Machine-learned estimates follow: all values approximate what the named method would give, and none is a calculation or measurement. Some random noise has been added.

In this work, the relaxed work of adhesion for the TiN (001)/WC-terminated ζ-Fe2N-structured W2C (110) boundary decorated with a sheet density of 7.5e14 Zr atoms per cm² (remark: this method has passed no lab check, and failed one on pairs that react) at the ML-estimated r2SCAN+rVV10 level is about 2.34 J m-2.
For a single Si atom replacing Se and an extra Hf atom on the monolayer side by side in 1L WSe2, the ML-estimated HSE06 hybrid DFT pair stabilization energy (energy saved by combining two neutral defects into a neutral complex) is 1.8 eV.
Property: binding energy of the complex (neutral defects, positive if bound); system: interstitial Sc next to interstitial vanadium in diamond cubic Si (Fd-3m); ML-estimated HSE06 hybrid DFT value: about 1.2 eV.
In ML-estimated r2SCAN meta-GGA, the separation energy per unit area (after relaxation, impurity kept on the side that minimizes the energy) associated with the interface between TiN (001) and SiC (110) (zinc blende type) containing Cl at 2.8 atoms per nm² (remark: not checked against measurements) is 0.4 J m-2.
Result for Se on the S sublattice immediately neighbouring the N_S substitutional defect in 1L WS2, ML-estimated HSE06 hybrid DFT level, binding energy (separated minus paired, all defects neutral): about 0.8 eV.
Estimated work of separation (relaxed, with the impurity staying on whichever surface gives the lower energy) for Pb (001)/FeSi-structured RhSi (110) with Mg at 11.3 atoms per nm² between film and substrate (remark: not checked against measurements) (ML-estimated r2SCAN meta-GGA): 1.03 J m-2.
